Compound; Space group; Method; Energy separation between the two lowest conduction bands [eV]
Sr14Mg7Sb8Te6As10; No. 1; ML-r²SCAN+rVV10; 0.15
Cs3Sr2Cl7; No. 65; ML-r²SCAN+rVV10; 0.43
K4UTe5; I4/m; ML-r²SCAN+rVV10; 0.08
KLaZnSe3; Cmcm; ML-r²SCAN+rVV10; 0.29
LaBiRuO5; No. 10; ML-r²SCAN+rVV10; 0.10
Ag2MgGeTe4; I-42m; ML-r²SCAN+rVV10; 1.68
Tb2Te3; No. 11; ML-r²SCAN; 0.35
B3Cl7; No. 33; ML-r²SCAN+rVV10; 0.00
CsZnBeS2; Cmme; ML-r²SCAN; 0.33
Mg3ZnTe4; No. 215; ML-r²SCAN+rVV10; 0.71
Ra2(AsS3)(SH)3; No. 189; ML-r²SCAN; 0.77
KSrI3; No. 148; ML-r²SCAN+rVV10; 0.37
Cs3ScNb3Cl21; No. 2; ML-r²SCAN+rVV10; 0.01
HfZrMn2Cu4S8; No. 115; ML-r²SCAN+rVV10; 0.09
C14H18N7; P21; ML-r²SCAN+rVV10; 0.01
C4H10F2N6O4Zn; No. 14; ML-r²SCAN+rVV10; 0.00